# Surrogate-model predictions for real and hypothetical materials (not simulated directly)

amorphous Al38Hf33Si29 oxynitride with 50% N was studied in ML-r2SCAN with HSE06's shift (remark: a learned potential made the glass; this method failed a lab check), where its estimated E$_{Tauc}$ equals 4.0 eV.

non-crystalline Al$_{0.26}$Te$_{0.45}$Se$_{0.29}$ was studied in ML-r2SCAN with HSE06's shift (remark: a learned potential made the glass; this method failed a lab check), where its estimated E$_{Tauc}$ equals 1.0 eV.

non-crystalline Al$_{0.74}$Sr$_{0.18}$Ba$_{0.08}$O$_{1.37}$ was studied in ML-r2SCAN with HSE06's shift (remark: a learned potential made the glass; this method failed a lab check), where its estimated E$_{Tauc}$ equals 5.4 eV.

amorphous Si41Al40K19 oxide was studied in ML-r2SCAN with HSE06's shift (remark: a learned potential made the glass; this method failed a lab check), where its estimated E$_{Tauc}$ equals 6.1 eV.

Within ML-r2SCAN with HSE06's shift, non-crystalline Ge$_{0.66}$Te$_{0.12}$Se$_{0.22}$ (remark: a learned potential made the glass; this method failed a lab check) is found to have an estimated E$_{Tauc}$ of 0.4 eV.

Within ML-r2SCAN with HSE06's shift, non-crystalline In$_{0.55}$Si$_{0.22}$Zn$_{0.14}$Ga$_{0.09}$O$_{1.54}$ (remark: a learned potential made the glass; this method failed a lab check) is found to have an estimated E$_{Tauc}$ of 2.8 eV.

amorphous Al68Si17Ni15 oxide was studied in ML-r2SCAN with HSE06's shift (remark: a learned potential made the glass; this method failed a lab check), where its estimated E$_{Tauc}$ equals 4.9 eV.

non-crystalline B$_{0.8}$Na$_{0.2}$O$_{1.3}$ was studied in ML-r2SCAN with HSE06's shift (remark: a learned potential made the glass; this method failed a lab check), where its estimated E$_{Tauc}$ equals 7.2 eV.

Within ML-r2SCAN with HSE06's shift, non-crystalline silicon yttrium oxynitride (Y/(Si+Y) = 0.35, N/(N+O) = 0.62) (remark: a learned potential made the glass; this method failed a lab check) is found to have an estimated E$_{Tauc}$ of 4.3 eV.

non-crystalline In$_{0.16}$Ge$_{0.17}$Si$_{0.12}$Se$_{0.55}$ was studied in ML-r2SCAN with HSE06's shift (remark: a learned potential made the glass; this method failed a lab check), where its estimated E$_{Tauc}$ equals 1.2 eV.

Within ML-r2SCAN with HSE06's shift, non-crystalline Hf$_{0.64}$La$_{0.15}$Nb$_{0.13}$Ti$_{0.08}$O$_{1.99}$ (remark: a learned potential made the glass; this method failed a lab check) is found to have an estimated E$_{Tauc}$ of 4.4 eV.

non-crystalline indium oxynitride (N/(N+O) = 0.3) was studied in ML-r2SCAN with HSE06's shift (remark: a learned potential made the glass; this method failed a lab check), where its estimated E$_{Tauc}$ equals 1.6 eV.